Neural-network predictions for real and hypothetical materials (not first-principles results)

When Hf4Ta3Ti2P2Rh4 (space group P-42m) is calculated with ML-r2SCAN, the plasma frequency ω_p is 2.83 eV. We ran ML-r2SCAN on BaPdZn3 intermetallic (space group Pm-3m) and found that its plasma frequency ω_p is 3.34 eV. When hafnium tantalum aluminum carbide (Hf9Ta15Al2C25) (space group P6/mmm) is calculated with ML-r2SCAN, the plasma frequency ω_p is 3.34 eV. When Rh4Zn3Al intermetallic (space group Immm) is calculated with ML-r2SCAN, the plasma frequency ω_p is 6.15 eV. When strontium zirconium palladium antimonide (Sr2ZrPd3Sb4) (space group P-4m2) is calculated with ML-r2SCAN, the plasma frequency ω_p is 3.21 eV. When lanthanum ruthenium nitride (La2RuN3) (space group Immm) is calculated with ML-r2SCAN, the plasma frequency ω_p is 2.50 eV. When barium thorium phosphide (BaTh5P6) (space group P-3m1) is calculated with ML-r2SCAN, the plasma frequency ω_p is 3.52 eV. We ran ML-r2SCAN on Rh2In3 (space group P-3m1) and found that its plasma frequency ω_p is 5.38 eV. We ran ML-r2SCAN on Zr4CoBi intermetallic (space group P21/m) and found that its plasma frequency ω_p is 2.15 eV. We ran ML-r2SCAN on Sr4MgAl4Zn2Pd4 (space group Immm) and found that its plasma frequency ω_p is 3.85 eV. When BaIr2Al2 intermetallic (space group P4/nmm) is calculated with ML-r2SCAN, the plasma frequency ω_p is 3.59 eV. We ran ML-r2SCAN on La2PtZn7 intermetallic (space group P-4m2) and found that its plasma frequency ω_p is 4.35 eV.